Within ML-r²SCAN, the Au–V antisite pair in VAu$_4$ (Pnma) (charge: 0) is found to have an energy to exchange two nearby atoms of 0.57 eV.
Within ML-r²SCAN, the Li–Sn antisite pair in LiSnO$_3$ (R3c) (charge: 0) is found to have an energy to exchange two nearby atoms of 1.35 eV.
Within ML-r²SCAN, K and Cs on each other's sites in CsK2SiF7 (P4/mbm) (charge: 0) is found to have an energy to exchange two nearby atoms of 0.29 eV.
Within ML-r²SCAN, F and W on each other's sites in Ti3GaW9F6 (Cmmm) (charge: 0) is found to have an energy to exchange two nearby atoms of 2.99 eV.
Within ML-r²SCAN+U, the Mo–Mg antisite pair in Sr$_{16}$Mg$_8$Mo$_7$SO$_{48}$ (P2$_1$2$_1$2) (charge: 0) is found to have an energy to exchange two nearby atoms of 2.09 eV.
Na and Pu on each other's sites in K2NaPuO5 (Immm) (charge: 0) was studied in ML-r²SCAN, where its energy to exchange two nearby atoms equals 3.87 eV.
The Sr–In antisite pair in Sr$_6$In$_2$Si$_3$As$_4$P$_6$ (Cm) (charge: 0) was studied in ML-r²SCAN+rVV10, where its energy to exchange two nearby atoms equals 2.15 eV.
The S–V antisite pair in SrV$_4$S$_8$ (R3m) (charge: 0) was studied in ML-r²SCAN+rVV10, where its energy to exchange two nearby atoms equals 3.47 eV.
The Hf–Mo antisite pair in Mo$_5$Hf$_3$ (P2/m) (charge: 0) was studied in ML-r²SCAN, where its energy to exchange two nearby atoms equals 0.26 eV.
Sc and Fe on each other's sites in CaFeScO4 (Pnma) (charge: 0) was studied in ML-r²SCAN+U, where its energy to exchange two nearby atoms equals 0.58 eV.
The Cd–Zn antisite pair in CdZn$_3$O$_4$ (P$\bar{4}$3m) (charge: 0) was studied in ML-r²SCAN, where its energy to exchange two nearby atoms equals -0.02 eV.
Within ML-r²SCAN, Al and Ge on each other's sites in Ni5AlGe (P4/mmm) (charge: 0) is found to have an energy to exchange two nearby atoms of 0.14 eV.
The Ti–In antisite pair in Ti$_2$In (Cmcm) (charge: 0) was studied in ML-r²SCAN, where its energy to exchange two nearby atoms equals 1.13 eV.
Within ML-r²SCAN, the C–Bi antisite pair in Sc$_4$SiCBi (Cmcm) (charge: 0) is found to have an energy to exchange two nearby atoms of 3.85 eV.
As and Pd on each other's sites in PdAs2F8 (P21/c) (charge: 0) was studied in ML-r²SCAN, where its energy to exchange two nearby atoms equals 2.58 eV.
Fe and As on each other's sites in Mn3FeAs4 (P-3m1) (charge: 0) was studied in ML-r²SCAN, where its energy to exchange two nearby atoms equals 2.66 eV.